ML-r2SCAN+rVV10 gives YSe(100) [Fm-3m] grown on ZnO(11-20) [P63mc] (remark: this method failed a lab check) a work per unit area to separate the interface into two free surfaces of 1.8 J m⁻².
ML-r2SCAN+rVV10 gives Cr(100) [Im-3m] grown on Ga2AsP(100) [P-4m2] [zincblende (110)] (remark: this method failed a lab check) a work per unit area to separate the interface into two free surfaces of 2.1 J m⁻².
ML-r2SCAN+rVV10 predicts that CaZnF4(001) [I41/a] grown on MoS2(0001) [P63/mmc] (remark: this method failed a lab check) has a work per unit area to separate the interface into two free surfaces of 0.3 J m⁻².
ML-r2SCAN+rVV10 predicts that Pd3Te2(010) [Cmcm] grown on BaS(100) [Fm-3m], fit 2 (remark: this method failed a lab check) has a work per unit area to separate the interface into two free surfaces of 0.9 J m⁻².
ML-r2SCAN+rVV10 predicts that P63mc MoN(10-10) on Pnma SnSe(100), fit 2 (remark: this method failed a lab check) has a work per unit area to separate the interface into two free surfaces of 1.2 J m⁻².
ML-r2SCAN+rVV10 gives HfS2(0001) [P-3m1] grown on K2PtCl4(111) [P4/mmm] (remark: this method failed a lab check) a work per unit area to separate the interface into two free surfaces of 0.2 J m⁻².
ML-r2SCAN+rVV10 gives In4Sn3O12(001) [P-1] grown on CdS(11-20) [P63mc], fit 4 (remark: this method failed a lab check) a work per unit area to separate the interface into two free surfaces of 0.9 J m⁻².
ML-r2SCAN+rVV10 gives NbSe2(0001) [P63/mmc] grown on SnO2(101) [P42/mnm], fit 2 (remark: this method failed a lab check) a work per unit area to separate the interface into two free surfaces of 0.4 J m⁻².
ML-r2SCAN+rVV10 gives Bi2Se3(0001) [R-3m] grown on BaPdS2(110) [Cmcm] (remark: this method failed a lab check) a work per unit area to separate the interface into two free surfaces of 0.4 J m⁻².
ML-r2SCAN+rVV10 predicts that WC(10-10) [P-6m2] grown on CdSiAs2(110) [I-42d] (remark: this method failed a lab check) has a work per unit area to separate the interface into two free surfaces of 1.8 J m⁻².
ML-r2SCAN+rVV10 predicts that P63/mmc MoSe2(0001) on P42/mnm MnF2(110) (remark: this method failed a lab check) has a work per unit area to separate the interface into two free surfaces of 0.3 J m⁻².
ML-r2SCAN+rVV10 predicts that ZrGeTe4(010) [Cmc21] grown on Ga2O3(100) [C2/m], fit 2 (remark: this method failed a lab check) has a work per unit area to separate the interface into two free surfaces of 0.3 J m⁻².